Surrogate-model predictions for possibly hypothetical materials (not simulated directly).

Q: What does ML-r2SCAN with HSE06 band edges give for PtPb4/BeTe(110) (remark: this method failed a lab check)?
A: The φ_Bn is 1.75 eV.

Task: estimate the ML-r2SCAN with HSE06 band edges result for LaPb3/Ge(110) (remark: this method failed a lab check).
Answer: φ_Bn 0.59 eV

Q: What does ML-r2SCAN with HSE06 band edges give for Zr3Ga2 on GaN(0001) (remark: this method failed a lab check)?
A: The φ_Bn is 0.49 eV.

Q: What does ML-r2SCAN with HSE06 band edges give for Ti5Si3/GaN(000-1) (remark: this method failed a lab check)?
A: The φ_Bn is 0.80 eV.

Task: estimate the ML-r2SCAN with HSE06 band edges result for WIr3/c-BN(001) (remark: this method failed a lab check).
Answer: φ_Bn 3.48 eV

Q: What does ML-r2SCAN with HSE06 band edges give for VB2 on Si(001) (remark: this method failed a lab check)?
A: The φ_Bn is 0.50 eV.

Task: estimate the ML-r2SCAN with HSE06 band edges result for Yb/4H-SiC(0001) (remark: this method failed a lab check).
Answer: φ_Bn 1.23 eV

Q: What does ML-r2SCAN with HSE06 band edges give for ErZn12/β-Ga2O3(-201) (remark: this method failed a lab check; 4f levels left out)?
A: The φ_Bn is -0.03 eV.

Task: estimate the ML-r2SCAN with HSE06 band edges result for VNi2/AlN(0001) (remark: this method failed a lab check).
Answer: φ_Bn 2.93 eV

Q: What does ML-r2SCAN with HSE06 band edges give for Zr5Ge3/AlSb(001) (remark: this method failed a lab check)?
A: The φ_Bn is 0.96 eV.

Q: What does ML-r2SCAN with HSE06 band edges give for PdZn on SiGe(001) (remark: this method failed a lab check)?
A: The φ_Bn is 0.73 eV.

Task: estimate the ML-r2SCAN with HSE06 band edges result for WN/CdZnTe2(001) (remark: this method failed a lab check).
Answer: φ_Bn 0.64 eV